Estimates, from a fitted model

Columns: ML-estimated modulus of elasticity [GPa]; ML-estimated Debye characteristic temperature [kelvin]
Cd$_{2}$Ta$_{9}$Ge$_{8}$ 234, 330
Co0.8Ni0.2 220, 454
Ni$_{3.6}$Ge$_{0.4}$O$_{0.86}$ 191, 392
SrKAsSe$_{3}$ 30.8, 179
monoclinic CrMn$_{2}$TaO$_{6}$ (P2$_{1}$/c, no. 14) 216, 502
EuNaF$_{4}$ 79, 336
Ni$_{2}$TiMgSi$_{2}$ 205, 470
Au$_{2}$CdO$_{4}$ 124, 277
SrLi$_{2}$Ge 54, 321
monoclinic Ti$_{2}$Si$_{9}$B$_{36}$C (Cm, no. 8) 302, 992
Au$_{2}$Zr 128, 223
Bi$_{8}$Cu$_{5}$ 47.0, 141
B$_{4}$N$_{0.5}$C$_{0.5}$ 465, 1354
LaFe0.5Ni0.5O3 162, 408
Re$_{0.35}$W$_{0.65}$C 658, 632
Eu$_{0.6}$Pb$_{0.4}$Se 66, 193